Estimated by a model fitted to DFT

crystal; space group; system; theory; result
MgO; -; magnesium-site beryllium neighboring magnesium-site zinc; ML-estimated HSE06; binding energy (positive = bound) for neutral pair from neutral constituents 0.25 eV
diamond cubic Si; Fd-3m; interstitial Cl next to interstitial Co; ML-HSE06; binding energy (positive = bound) for (Cl_i-Co_i)^•• from Cl_i^• + Co_i^• 0.01 eV
monoclinic HfO2; P21/c; Sc on Hf's site next to interstitial Mn; ML-HSE06; binding energy (positive = bound) for neutral pair from neutral constituents 3.43 eV
HfZrO4; Pc; Ca on Hf's site next to a vacancy of Hf, an ordered alloy; surrogate HSE06; binding energy (positive = bound) for neutral pair from neutral constituents 1.38 eV
zinc blende GeSi; -; germanium-site tin neighboring interstitial manganese, compositionally ordered alloy; ML-HSE06; binding energy (positive = bound) for (Sn_Ge-Mn_i)^•• from Sn_Ge^× + Mn_i^•• 0.11 eV
zircon (O4SiZr); -; oxygen-site phosphorus neighboring zirconium-site yttrium; ML-predicted HSE06; binding energy (positive = bound) for (P_O-Y_Zr)^•• from P_O^••• + Y_Zr′ 1.31 eV
zinc blende SZn; No. 216; zinc-site niobium neighboring sulfur-site tellurium; ML-predicted HSE06; binding energy (positive = bound) for Fermi energy at mid-gap 0.26 eV
θ-Al2O3; -; aluminum-site beryllium neighboring aluminum-site phosphorus; estimated HSE06; binding energy (positive = bound) for neutral pair from neutral constituents 3.7 eV
tetragonal O3SrTi; -; oxygen-site phosphorus neighboring strontium-site phosphorus; surrogate HSE06; binding energy (positive = bound) for (P_O-P_Sr)^•••••• from P_O^••• + P_Sr^••• 1.6 eV
C; No. 227; calcium substitutional neighboring a magnesium substitutional; ML-estimated HSE06; binding energy (positive = bound) for Fermi energy at the conduction band edge 0.69 eV
β-Ga2O3; C2/m; Ti on Ga's site next to Y on Ga's site; ML-predicted HSE06; binding energy (positive = bound) for (Ti_Ga-Y_Ga)^× from Ti_Ga^× + Y_Ga^× 0.04 eV
hexagonal La2O3; No. 164; lanthanum-site hafnium neighboring lanthanum-site sodium; ML-predicted HSE06; binding energy (positive = bound) for (Hf_La-Na_La)′′ from Hf_La^× + Na_La′′ 0.34 eV
4H-SiC; P63mc; Br on Si's site next to F on C's site; surrogate HSE06; binding energy (positive = bound) for Fermi energy at mid-gap 2 eV
GaN; -; nitrogen-site carbon neighboring gallium-site tungsten; estimated HSE06; binding energy (positive = bound) for Fermi energy at mid-gap 1.99 eV
monoclinic ZrO2; P21/c; Be on Zr's site next to Y on Zr's site; ML-estimated HSE06; binding energy (positive = bound) for (Be_Zr-Y_Zr)^× from Be_Zr^• + Y_Zr′ 1.17 eV
α-quartz SiO2; P3221; Fe on Si's site next to Li on Si's site; ML-HSE06; binding energy (positive = bound) for neutral pair from neutral constituents 1.98 eV
OZn; -; zinc-site germanium neighboring interstitial vanadium; surrogate HSE06; binding energy (positive = bound) for neutral pair from neutral constituents 0.79 eV
AsGa; -; gallium-site iron neighboring gallium-site zinc; ML-estimated HSE06; binding energy (positive = bound) for (Fe_Ga-Zn_Ga)′′ from Fe_Ga′ + Zn_Ga′ -0.3 eV
cubic O3Y2; -; oxygen-site nitrogen neighboring interstitial nitrogen; ML-HSE06; binding energy (positive = bound) for (N_O-N_i)^••• from N_O^•• + N_i^• 1.59 eV
zinc blende BN; -; nitrogen-site chlorine neighboring nitrogen-site oxygen; surrogate HSE06; binding energy (positive = bound) for (Cl_N-O_N)′ from Cl_N^× + O_N′ 1.3 eV
zinc-blende InP; F-43m; interstitial Co next to interstitial Cu; estimated HSE06; binding energy (positive = bound) for neutral pair from neutral constituents -0.12 eV
wurtzite BeO; No. 186; oxygen-site fluorine neighboring interstitial copper; surrogate HSE06; binding energy (positive = bound) for Fermi energy at mid-gap -0.59 eV
β-N4Si3; No. 176; silicon-site aluminum neighboring interstitial oxygen; ML-estimated HSE06; binding energy (positive = bound) for (Al_Si-O_i)′ from Al_Si′ + O_i^× 0.37 eV
cuprite Cu2O; -; copper-site aluminum neighboring copper-site hafnium; ML-HSE06; binding energy (positive = bound) for (Al_Cu-Hf_Cu)^• from Al_Cu^× + Hf_Cu^• 0.28 eV